Machine-learning estimates, not calculations

When La occupying one Sc site with the La-on-Sc substitution as its nearest neighbour in cubic Sc2O3 (Ia-3) is calculated with ML-estimated HSE06, the binding energy of the pair in charge state +1 is 0.17 eV.